Q: What does ML-r2SCAN give for Sr4InB [P4/mmm]?
A: The unscreened plasma energy of free electrons is 2.32 eV.

Task: estimate the ML-r2SCAN result for Mg5AuPt6 [Immm, no. 71].
Answer: unscreened plasma energy of free electrons 5.94 eV

Task: estimate the ML-r²SCAN+rVV10 result for GeNbTe2 [P-6m2].
Answer: unscreened plasma energy of free electrons 3.23 eV

Task: estimate the ML-r2SCAN result for Ba3Gd2O7 [I4/mmm].
Answer: unscreened plasma energy of free electrons 2.17 eV

Q: What does ML-r2SCAN give for MoPt6Cu [P4/mmm, no. 123]?
A: The unscreened plasma energy of free electrons is 3.89 eV.

Q: What does ML-r2SCAN give for Hf8Te9Ru4Se8 [C2/m, no. 12]?
A: The unscreened plasma energy of free electrons is 1.65 eV.

Q: What does ML-r2SCAN give for ZrAuB [Cmcm]?
A: The unscreened plasma energy of free electrons is 4.09 eV.

Q: What does ML-r2SCAN give for Y3HfAg12 [P4/mmm, no. 123]?
A: The unscreened plasma energy of free electrons is 4.11 eV.